Estimated by a model fitted to DFT

I-43d Y2C3(100) on Fm-3m Co2FeGa(100) by ML-r2SCAN+rVV10 → work of separation 2.8 J/m^2
P21/c Ca3WO6(010) on Cmce BaSiN2(010) by ML-r2SCAN+rVV10 → work of separation 0.7 J/m^2
tetragonal ZnGeAs2(110)/orthorhombic CaZrO3(100) interface by ML-r2SCAN+rVV10 → work of separation 1.2 J/m^2
D0a Cu3Al(001)/tetragonal Ga2Te5(100) interface by ML-r2SCAN+rVV10 (remark: this method failed a lab check: work of separation) → work of separation 0.9 J/m^2
MgCu2-type NdPt2(110)/hexagonal AlN(11-20) interface by ML-r2SCAN+rVV10 (remark: this method failed a lab check: work of separation) → work of separation 2.1 J/m^2
hexagonal SrAgP(10-12)/cubic PbS(111) interface by ML-r2SCAN+rVV10 → work of separation 0.8 J/m^2
AlB2-type YbSi2(10-11)/hexagonal Mg(10-10) interface by ML-r2SCAN+rVV10 → work of separation 1.4 J/m^2
Im-3m Fe(110) on Im-3m Cs(100) by ML-r2SCAN+rVV10 → work of separation 0.8 J/m^2
Fm-3m Al(111) on Pbca PdSe2(001) by ML-r2SCAN+rVV10 (remark: this method failed a lab check: work of separation) → work of separation 0.9 J/m^2
rutile-structured ZnF2(110)–TiAl(101) interface by ML-r2SCAN+rVV10 (remark: this method failed a lab check: a work of adhesion's change between two substrates) → work of separation 1.2 J/m^2
tetragonal AgInSe2(101)/rhombohedral GeTe(11-20) interface by ML-r2SCAN+rVV10 → work of separation 0.4 J/m^2
Ga-ended 211 MAX-structured Ti2GaC(0001)–Rh(111) interface by ML-r2SCAN+rVV10 (remark: this method has passed no lab check, and failed one on pairs that react) → work of separation 4.5 J/m^2